Crystal & Symmetry & Case & Functional & Remark & Result \\
\hline
P42/mnm IrO2(101) on P-1 HfZrO4(101) [baddeleyite (-101)] & - & - & ML-r²SCAN+rVV10 & this method failed a lab check & work of separation W_sep 2.1 J/m² \\
4H-SiC covered by DyLaO3 & - & - & ML-r²SCAN with hybrid band edges & a learned potential made the glass; this method failed a lab check; 4f levels left out & conduction-band offset ΔEc (DyLaO3 relative to 4H-SiC) -0.1 eV \\
Cd2S2F2 & C2/m, monoclinic & (001)-oriented surface & ML-r2SCAN meta-GGA & - & VBM depth below vacuum 6.1 eV \\
K2SiSnAs2O10 & P21, monoclinic & at 300 K & ML-r2SCAN meta-GGA & - & isotopically pure κph 1.3 W/m·K \\
Pd3O4 & P42/mbc, tetragonal & (110)-oriented surface, from the bulk band edges & ML-HSE06 hybrid DFT & - & VBM depth below vacuum 6.7 eV \\
Fe(110) on a Pt2Si(101) substrate & - & - & ML-r²SCAN+rVV10 & this method failed a lab check & work of separation W_sep 3.6 J/m² \\
nickel pyrophosphate & P-31m, trigonal & - & ML-r²SCAN+U & - & formation enthalpy -2.1 eV/atom \\
CuNi3Ge2Se8 & R3m & - & ML-HSE06 hybrid DFT & - & predicted energy gap 0.0 eV \\
Sr2NiReN4 & P21/m & - & ML-r2SCAN meta-GGA & - & plasma frequency 0.9 eV \\
Ti20KO8Cl16 & P-3m1, trigonal & - & ML-r2SCAN meta-GGA & - & rigidity modulus 19 GPa \\
amorphous GeSiAsSeS (atomic ratio Ge:Si:As:Se:S = 17:9:10:30:34) & - & - & ML-r²SCAN+D3 & a learned potential made the glass & predicted bandgap without tail states 2.0 eV \\
sodium nitrate & R-3c, rhombohedral & (10-11)-oriented surface & ML-r2SCAN meta-GGA & - & surface energy σ 0.2 J/m² \\
In4MgCaS8 & R3m, rhombohedral & - & ML-r2SCAN meta-GGA & without LO-TO splitting & ω_max(Γ) 369 cm⁻¹ \\
NaH & P63/mmc & - & ML-r2SCAN meta-GGA & - & B0 22 GPa \\
GaAl on top of SiO2 & - & - & ML-r2SCAN meta-GGA & a learned potential made the glass; this method failed a lab check & gate electrode EWF 4.1 eV \\
ZrSc2N & P63/mmc, hexagonal & - & ML-r2SCAN meta-GGA & - & rigidity modulus 57 GPa \\
amorphous AsSeS (atomic ratio As:Se:S = 11:43:46) & - & - & ML-r²SCAN+rVV10 & a learned potential made the glass & formation energy per atom 0.1 eV/atom \\
(Sr,Zr)Ox-inserted amorphous SiO2/HfO2 (inserted cations: 75% Sr, 25% Zr) & - & - & ML-r2SCAN meta-GGA & a learned potential made the glass; this method failed a lab check; the HfO2 is largely crystalline & Vth change -0.95 V \\
yttrium phosphide & P63/mmc, hexagonal & - & ML-HSE06 hybrid DFT & - & optical dielectric constant 10 \\
amorphous Ga–Pb–O (26.1 at.% Ga, 17.4 at.% Pb and 56.5 at.% O) & - & - & ML-r²SCAN+rVV10 & a learned potential made the glass & formation energy per atom -1.7 eV/atom \\
TaN(10-11) [P-62m]/PbSe(110) & - & - & ML-r²SCAN+rVV10 with HSE06 band edges & this method failed a lab check & n-type SBH -0.4 eV \\
amorphous Fe53Al47 oxynitride with 49% N & - & - & ML-r²SCAN with HSE06's shift & a learned potential made the glass; this method failed a lab check & predicted Tauc gap 3.3 eV \\
La2TiN3 & C2/c & (010) surface & ML-r2SCAN meta-GGA & - & r²SCAN adsorption energy of O -2.3 eV \\
ruthenium & P63/mmc, hexagonal & dilute Ta dopant & ML-r2SCAN meta-GGA & - & ΔH_sol (elemental solute reference) -0.7 eV \\
Be2La2SiO7 & P-421m, tetragonal & - & ML-r2SCAN meta-GGA & - & effective mass of holes 4 m_e \\
amorphous Mg–Ge–O (22 at.% Mg, 18.7 at.% Ge and 59.3 at.% O) & - & - & ML-r2SCAN meta-GGA & a learned potential made the glass & formation energy per atom -2.5 eV/atom \\
AgLa2N & Cmcm, orthorhombic & - & ML-r2SCAN meta-GGA & - & formation enthalpy -0.9 eV/atom \\
amorphous Hf–La–Te–Pb–O (18.4 at.% Hf, 11.9 at.% La, 3.6 at.% Te, 2.2 at.% Pb and 64 at.% O) & - & - & ML-r2SCAN meta-GGA & a learned potential made the glass & DC dielectric constant 21 \\
Mg2InSe3F & Pnma, orthorhombic & F self-interstitial & ML-HSE06 hybrid DFT & further charges may be stable & (−1/0) CTL above the VBM 0.7 eV \\
ZnF2 & P42/mnm & Tb on Zn's site & ML-HSE06 hybrid DFT & further charges may be stable; 4f levels left out & (0/+1) CTL above the VBM 6.0 eV \\
La3Ca3Si4 & Amm2, orthorhombic & - & ML-r2SCAN meta-GGA & - & plasma frequency 1.4 eV \\
GaAs0.5Sb0.5/Hg0.0625Zn0.125Cd0.8125Se on In0.75Al0.25As(001) & - & - & ML-HSE06 + spin-orbit coupling & this method failed a lab check & valence band offset (GaAs0.5Sb0.5 relative to Hg0.0625Zn0.125Cd0.8125Se) 1.1 eV \\